CsCu2NbTe4 [P312]
functional: ML-r2SCAN+rVV10
remark: without LO-TO splitting
highest zone-center phonon frequency: 259 cm⁻¹

GdRh2Ag2 [P4/mbm]
functional: ML-DFT (r2SCAN)
formation energy: -0.25 eV per atom

a-Zr22.6Y18.5O30.6N28.3
functional: ML-r2SCAN+rVV10
remark: a learned potential made the glass
density: 5.30 g/cm³

SnS [Pnma], interchange of one Sn atom and one S atom, charge: 0
functional: ML-r2SCAN+rVV10
energy to exchange two nearby atoms: 3.05 eV

BaB2Se6 [Cmce], F on Se's site
functional: ML-DD-RSH-CAM
remark: further charges may be stable
transition level above valence band (0/-1): 1.20 eV

P4/mmm FePt(100) on P42/mnm TiO2(101)
functional: ML-r2SCAN+rVV10 with HSE06 band edges
remark: this method failed a lab check
electron barrier: 0.56 eV

Ta6O13(TeO3)2 [P63/m], substitutional W on the Ta site (WTa)
functional: ML-DD-RSH-CAM
remark: further charges may be stable
transition level above valence band (+1/0): 3.32 eV

MgAl2GeN4 [P21], substitutional O on the N site (ON)
functional: ML-hybrid DFT (HSE06)
remark: further charges may be stable
transition level above valence band (+1/0): 4.04 eV

MgBeSn2As4 [I-4], O in an interstitial position (O_i)
functional: an ML model of the study of a defect (r2SCAN+rVV10, against HSE06's band edges)
remark: further charges may be stable
defect's formation energy in mid-gap, under the growth that favours it: 3.15 eV

(H3O)SbF6 [I213]
functional: ML-r2SCAN+rVV10
mean electron effective mass: 0.78 electron masses

a-Hf29.2Y3.4Si1.4O66.1
functional: ML-DFT (r2SCAN)
remark: a learned potential made the glass
static dielectric constant: 18.5

Ba2(H2AsO3)2(Np2O4) [C2/c]
functional: ML-r2SCAN and r2SCAN+rVV10
electronic permittivity: 3.62

ScNiCr [Pmma]
functional: ML-DFT (r2SCAN)
bulk modulus: 106 GPa

a-Bi17.7Ca14.8Zr8.7O58.8
functional: ML-r2SCAN with HSE06's shift
remark: a learned potential made the glass; this method failed a lab check
estimated Tauc gap: 3.41 eV

AlAs (100) deposited on CaWO4 (001)
functional: ML-r2SCAN+rVV10
remark: this method failed a lab check
work of separation: 1.14 J/m²

Ba3Ga5 [Cmcm], interchange of one Ba atom and one Ga atom, charge: 0
functional: ML-DFT (r2SCAN)
energy to exchange two nearby atoms: 2.50 eV

Mn2Ni4H3F9 [C2/c]
functional: ML-r2SCAN+U and HSE06
static dielectric constant: 6.47

Ag2In2SiTe6 [Cc]
functional: ML-r2SCAN+rVV10
remark: without LO-TO splitting
highest zone-center phonon frequency: 376 cm⁻¹

NaCuPaSe3 [Cmcm]
functional: ML-DD-RSH-CAM
estimated band gap: 2.50 eV

AlGaSb (81.25% Al)/GaSb heterojunction, pseudomorphic on InAs0.25P0.75(001)
functional: ML-HSE06 + SOC
remark: this method failed a lab check
electron barrier from the first layer into the second: -0.03 eV

Sc17In4Se17 [Cmm2]
functional: ML-DFT (r2SCAN)
estimated band gap: 0.00 eV

NpCu3Mn4O12 [Im-3], (110) slab
functional: ML-DFT (r2SCAN)
adsorption energy of CO by r2SCAN: -0.98 eV

HoRhIn [P-62m], (0001) slab
functional: ML-BEEF-vdW, on RPBE's structures
adsorption energy of S by BEEF-vdW: -2.58 eV

Li2ZnSiS4 [Pmn21], Zn on the Li site (ZnLi)
functional: ML-hybrid DFT (HSE06)
remark: further charges may be stable
transition level above valence band (0/-1): 3.75 eV

InAlAs (25% In)/InAsSb (18.75% Sb) heterojunction, pseudomorphic on GaAs(001)
functional: ML-HSE06 + SOC
remark: this method failed a lab check
hole barrier from the first layer into the second: -0.92 eV

AsPd2Si2 [I4/mmm]
functional: ML-DFT (r2SCAN)
remark: without LO-TO splitting
highest zone-center phonon frequency: 404 cm⁻¹

CsLiBe3O4 [P-1]
functional: ML-DFT (r2SCAN)
electronic permittivity by r2SCAN: 2.90

LaCu2P2 [P-3m1], (10-11) slab
functional: ML-DFT (r2SCAN)
work function: 4.08 eV

Sr3Ag2Au9 [Immm]
functional: ML-DFT (r2SCAN)
plasma frequency: 4.35 eV

HfNiGa [P-62m], interstitial Ga diffusion, path: the easiest
functional: ML-r2SCAN on a learned potential's paths
migration barrier: 0.36 eV

Y(0001) on In2O3(110) (bixbyite structure)
functional: ML-r2SCAN+rVV10
remark: this method failed a lab check
work of separation: 3.96 J/m²

Cu (100)/BiOCl (001) interface
functional: ML-r2SCAN+rVV10 with HSE06 band edges
remark: this method failed a lab check
electron barrier: -0.40 eV